# Learned estimates of DFT results (not calculations)

Calculations on P-4m2 AlGaAs2(001) [zincblende (100)] on Fd-3m Ge(100) with ML-r2SCAN+rVV10 with HSE06 band edges yield a band offset CBM(AlGaAs2) − CBM(Ge) of 0.19 eV.
With ML-r2SCAN+rVV10, we obtain for BiAl4Sb5 (space group No. 139) a real part ε1 of the complex permittivity for 633 nm light of 5.2.
Calculations on CrMn3Se6 (space group No. 148) with ML-r2SCAN+rVV10 yield a spin polarisation P(EF) of 99 %.
Calculations on Ni2Y2O5 (space group No. 4) with ML-r2SCAN+U yield a maximum phonon wavenumber of 669 cm-1.
Calculations on Au2Nb (space group No. 71) with ML-r2SCAN yield a Fermi-surface rms average of vF of 6.40 ×10⁵ m/s.
With ML-r2SCAN, we obtain for CuCoAl6ScY (space group No. 62) a real part ε1 of the complex permittivity for 633 nm light of 1.8.
Calculations on ThBr2Cl2 (space group Cmmm) with ML-r2SCAN+rVV10 yield a formation energy per atom including spin-orbit coupling of -2.21 eV per atom.
With ML-r2SCAN+U+rVV10, we obtain for CrCs2Br4 (space group No. 139) a product of bulk resistivity and mean free path (ρ0λ) along the optimal axis of 84 ×10⁻¹⁶ Ω m².
Calculations on YLa3O6 (space group No. 73) with ML-HSE06 yield a magnetic moment of 0.000 μB per atom.
Calculations on TbSeAl2 (space group No. 63) with ML-r2SCAN yield a 13 component of the elastic stiffness tensor in Voigt notation of 56 GPa.
Calculations on Sr3La2O6 (space group No. 15) with ML-r2SCAN yield a ⟨ωph⟩ of 229 cm-1.
With ML-r2SCAN, we obtain for Ra7Br2F12 (space group No. 174) an inverse volume compressibility of 49 GPa.
Calculations on Li2PtIn (space group F-43m) with ML-r2SCAN yield an imaginary part of the interband dielectric function at 1.25 eV of 18.2.
Calculations on V3YGeO11 (space group No. 141) with ML-r2SCAN yield a vibrational free energy at 100 K of 75.4 meV/atom.
With ML-r2SCAN, we obtain for the (001) surface of La4TiO4Se4 (space group C2/m) (from the bulk band edges) an E_vac − E_CBM of 4.68 eV.
With ML-r2SCAN, we obtain for PbBe4HfO7 (space group P63mc) an effective mass of holes in the c direction of 1.66 m0.